# ML estimates (not calculations)

Co₇₆Ta₁₂W₁₂ glass by ML-DFT (r2SCAN) (remark: a learned potential made the glass; the modulus is about 15% above a fully relaxed glass's) -> Young's modulus 176 GPa